crystal, space group, system, method, work function [eV]
Ba3Pt8Au, R3m, (0001) surface, ML-r²SCAN+rVV10, 2.9